ML-r2SCAN+rVV10 predicts that amorphous indium tungsten titanium oxide (W/(In+W+Ti) = 0.26, Ti/(In+W+Ti) = 0.15) (remark: a learned potential made the glass) has a Young's modulus of 85 GPa.